Machine-learning estimates, not calculations

[surrogate DFT-HSE06] HfO2 (space group Pca21), Zr on Hf's site next to interstitial Fe: complex binding energy for (Zr(Hf)-Fe(i))⁺ formed from Zr(Hf)⁰ + Fe(i)⁺ (positive means attraction) = 0.01 eV